Neural-network predictions for real and hypothetical materials (not calculations)

AgCl<sub>8</sub>Mn<sub>2</sub>Tl<sub>3</sub> in P-3m1, trigonal / ML-r2SCAN+U / electron band mass: 0.81 m0
Na3Au5S4 in Ccc2 / ML-r2SCAN+rVV10 / electron band mass: 0.55 m0
B<sub>3</sub>BiMn<sub>2</sub>Mo<sub>4</sub>O<sub>20</sub> in R-3, rhombohedral / ML-r2SCAN / electron band mass: 12.9 m0
F<sub>11</sub>Mo<sub>11</sub>NO<sub>2</sub> in P2<sub>1</sub>, monoclinic / ML-r2SCAN+rVV10 / electron band mass: 8.0 m0
C<sub>5</sub>H<sub>5</sub>F<sub>5</sub>O<sub>2</sub>Zn in P-1, triclinic / ML-r2SCAN+rVV10 / electron band mass: 4.7 m0
I<sub>2</sub>SZn<sub>2</sub> in P2/m, monoclinic / ML-r2SCAN+rVV10 / electron band mass: 0.32 m0
Ac<sub>2</sub>MnO<sub>8</sub>Ru in P-1, triclinic / ML-r2SCAN+U / electron band mass: 3.3 m0
MoO<sub>12</sub>P<sub>3</sub>Ti in R3c, rhombohedral / ML-r2SCAN+U / electron band mass: 6.0 m0
AuO<sub>6</sub>ScSr<sub>2</sub> in Fm-3m, cubic / ML-r2SCAN / electron band mass: 0.63 m0
ClF<sub>2</sub>NbO in C2, monoclinic / ML-r2SCAN+rVV10 / electron band mass: 3.2 m0
Cu<sub>2</sub>O<sub>5</sub>Po in C2/c, monoclinic / ML-r2SCAN / electron band mass: 0.89 m0
ordered Te<sub>1.5</sub>Se<sub>1.5</sub>Pb in P2<sub>1</sub>/m, monoclinic / ML-r2SCAN+rVV10 / electron band mass: 0.236 m0
CaGeF4 in Amm2 / ML-r2SCAN / electron band mass: 0.84 m0
AsNOTh<sub>2</sub> in I-4m2, tetragonal / ML-r2SCAN+rVV10 / electron band mass: 0.43 m0
AgBi<sub>2</sub>Cs<sub>5</sub> in R-3m, rhombohedral / ML-r2SCAN+rVV10 / electron band mass: 0.209 m0
Ba<sub>5</sub>Cr<sub>3</sub>FO<sub>12</sub> in P6<sub>3</sub>, hexagonal / ML-r2SCAN+U / electron band mass: 16.9 m0